compound & space group & case & functional & remark & result \\
\hline
Y$_{2}$Sc$_{2}$Fe$_{8}$Si$_{5}$(001) surface & Pma2, orthorhombic & - & ML-DFT (r2SCAN) & - & surface energy 1.66 J/m² \\
KInBr$_{3}$ & P-3, trigonal & selenium-on-bromine substitution, under the most favorable growth conditions for the defect & ML-r2SCAN+rVV10 with HSE06 band edges & further charges may be stable & formation energy with Fermi level in mid gap 1.10 eV \\
Fm-3m SrTe(100) on R3m BaTiO3(11-20) & - & - & ML-r2SCAN+rVV10 with HSE06 band edges & - & valence offset (film less substrate) 2.76 eV \\
interface between a-Ga$_{0.7}$B$_{0.3}$O$_{1.5}$ and Ge & - & - & ML-r2SCAN with hybrid band edges & a learned potential made the glass; this method failed a lab check & electron barrier 1.16 eV \\
Ba$_{4}$In$_{8}$Ag$_{3}$Au$_{2}$O$_{3}$ & P-4m2, tetragonal & - & ML-DFT (r2SCAN) & - & plasma frequency 3.55 eV \\
UO$_{3}$(001) surface & Cmcm, orthorhombic & - & ML-DFT (r2SCAN) & - & surface energy 0.57 J/m² \\
monolayer WS2 on Bi(0001) & - & - & ML-r2SCAN+rVV10 & - & unrelaxed work of separation 0.28 J/m² \\
Y$_{2}$Se$_{3}$ & R-3m, rhombohedral & chlorine-on-selenium substitution & ML-r2SCAN+rVV10 with HSE06 band edges & further charges may be stable & transition level above valence band (+1/0) 2.36 eV \\
NaY$_{2}$Al$_{3}$Hf$_{2}$O$_{12}$ & P3, trigonal & - & ML-DFT (r2SCAN) & - & energy of formation -3.49 eV per atom \\
CaNiN$_{2}$(100) surface & Amm2, orthorhombic & - & ML-DFT (r2SCAN) & - & work function 2.08 eV \\
Ca$_{4}$IrAu & C2/c, monoclinic & - & ML-DFT (r2SCAN) & - & plasma frequency 2.57 eV \\
MnRh3Al4 & R-3m & neutral Mn vacancy, Mn-rich & ML-DFT (r2SCAN) & - & defect formation energy -0.10 eV \\
CaDyIO$_{6}$ & P-31c, trigonal & - & ML-DFT (r2SCAN) & - & shear modulus 48.9 GPa \\
SbAl in contact with a-Al$_{2}$O$_{3}$ & - & - & ML-DFT (r2SCAN) & a learned potential made the glass; this method failed a lab check & effective work function 3.76 eV \\
In$_{0.1875}$Al$_{0.8125}$As$_{0.125}$P$_{0.875}$–InGaP (In fraction 0.3125) heterointerface, coherently strained to (001)-oriented GaAs & - & - & ML-HSE06+SOC & this method failed a lab check & hole barrier from the first layer into the second -0.37 eV \\
Co$_{15}$Al$_{4}$Si & P4/mmm, tetragonal & - & ML-DFT (r2SCAN) & - & energy of formation -0.21 eV per atom \\